Properties predicted by machine learning for possibly hypothetical materials (not simulated directly).

ML-r²SCAN+rVV10 run on bismuth ruthenate (111)/nickel monosilicide (001) interface finished: ΔΦ (Bi2Ru2O7 relative to NiSi) = 0.05 eV
ML-HSE06 hybrid DFT run on AgRhO2 (R3m) finished: estimated fundamental gap including spin–orbit effects = 2.02 eV
ML-r2SCAN meta-GGA run on Ca5Sn2P6 (Pbam) finished: energy spacing of the two uppermost valence bands = 0.006 eV
ML-r2SCAN meta-GGA run on AlGa2Fe9 (I212121) finished: imaginary part of the interband dielectric function at 5 eV = 6.75
ML-r2SCAN meta-GGA run on Sc3Ir3Si2 (P6_3/mcm) finished: E_coh with spin-orbit coupling = 6.13 eV/atom
ML-r2SCAN meta-GGA run on MgScV4Zn2 (Cmce) finished: elastic modulus c12 = 52 GPa
ML-HSE06 hybrid DFT run on In(TeO3)Cl (P2_1/c) finished: estimated direct band gap = 4.68 eV
ML-r2SCAN meta-GGA run on HfGe2 (Cmcm), neutral germanium-site vacancy, μ_Ge at the Ge-rich limit finished: unrelaxed defect formation energy = 0.97 eV